Values estimated by a neural network for materials that may not exist (not calculations)

formula; symmetry; case; theory; remark; result
NbMo24W7; Fmmm; -; ML-r2SCAN; -; B0 281 GPa
Cd(0001) on SrMoO4(112) (scheelite structure); -; -; ML-r2SCAN+rVV10; this method failed a lab check; separation work 0.43 J/m2
LiCdBeGaO4; Pc; O migration by the vacancy mechanism, charge: -2, path: the easiest; ML-HSE06 on a learned potential's paths; -; diffusion barrier 1.17 eV
interface between Pt(111) and Si-terminated RuSi(111); -; -; ML-r2SCAN+rVV10; this method failed a lab check; separation work 3.79 J/m2
Bi8Te7IrO32; C2; at 300 K; ML-r2SCAN; -; κ_lat without phonon-isotope scattering 1.43 W m⁻¹ K⁻¹
ZnO(10-10)–ZrB12 interface; -; -; ML-r2SCAN; -; interface energy E_int 0.41 J/m2
Mg6Cu22Au; R3m; -; ML-r2SCAN; -; heat of formation -0.07 eV per atom
Ca6Co3GdO12; C2; -; ML-r2SCAN+U; -; B0 133 GPa
β-Al0.25In0.25Ga1.5O3/β-(Al0.75In0.25)2O3 heterojunction grown on β-Ga2O3(001); -; -; an ML model of a dielectric-dependent hybrid with spin–orbit coupling; this method failed a lab check; barrier height for electrons going from β-Al0.25In0.25Ga1.5O3 to β-Al1.5In0.5O3 0.78 eV
Rb2Na2Li2GeAs3; P2/m; -; ML-HSE06; -; predicted E_gap 1.00 eV
Y2Ti2Ag; I4/mmm; -; ML-r2SCAN; -; bulk resistivity at room temperature 83 μΩ-cm
C17H12O3S; P21; -; ML-r2SCAN; -; high-frequency dielectric constant ε∞ 3.10
a-Ge0.72Zr0.16Hf0.07Al0.05O1.98; -; -; ML-r2SCAN+rVV10; a learned potential made the glass; mass density (ρ) 4.41 g/cm^3
Sc2RhCa; P4/mmm; -; ML-r2SCAN; -; shear elastic modulus 26.1 GPa
Zr6Ta2CaC2N7; P3m1; -; ML-r2SCAN, quasi-harmonic to first order; -; r²SCAN orientation-averaged coefficient of linear thermal expansion at room temperature 6.6 ppm/K
K3Na2SnAs3; Cmce; -; ML-r2SCAN+rVV10; -; predicted E_gap 1.05 eV
RhLuO3; Cmcm; -; ML-r2SCAN; -; ion-clamped dielectric constant (r²SCAN) 7.27
Rh4ZnGa3; P4/mmm; -; ML-r2SCAN; -; shear elastic modulus 96 GPa
Ra2BaNiO4; P4/nmm; -; ML-r2SCAN+U; -; hole mass 1.98 m_e
a-Al0.59Sr0.21W0.2O1.7; -; -; ML-r2SCAN; a learned potential made the glass; ε(0) 9.3
KRa6Si6Mo3N15; P-62m; -; ML-r2SCAN; -; bulk resistivity at room temperature 72 μΩ-cm
AgHgS; C2/m; -; ML-r2SCAN+rVV10; -; electron effective mass m* 0.36 m_e
Zr2FePdAs2; I-42d; -; ML-HSE06; -; predicted E_gap 1.47 eV
Fe2Sn5(100); P4/mbm; -; ML-BEEF-vdW, on RPBE's structures; -; O adsorption energy (BEEF-vdW) 0.31 eV
a-Sn0.5Ti0.46Ge0.04O2; -; -; ML-r2SCAN; a learned potential made the glass; ε(0) 18.7
Zn0.875Mg0.125Se0.9375Te0.0625/Ge heterojunction grown on Si0.5Ge0.5(001); -; -; ML-HSE06 with spin–orbit coupling; this method failed a lab check; barrier height for holes going from Zn0.875Mg0.125Se0.9375Te0.0625 to Ge -1.43 eV
interface between Ag(001) and corundum-type Ga2O3(11−20); -; -; ML-r2SCAN+rVV10 with HSE06 band edges; -; Schottky barrier Φn 0.55 eV
RbCdICl6; Cm; -; ML-r2SCAN+U+rVV10; -; predicted E_gap 2.54 eV
BiBO3; R-3c; -; ML-HSE06; -; heat of formation -1.81 eV per atom
TbCa12; Fm-3m; -; ML-r2SCAN; -; unscreened plasma frequency 2.68 eV
interface between Ag(001) and NaTaO3(120); -; -; ML-r2SCAN+rVV10 with HSE06 band edges; -; Schottky barrier Φn 0.04 eV
Y2SCl2; R-3m; -; ML-optB86b-vdW; -; predicted E_gap 0.00 eV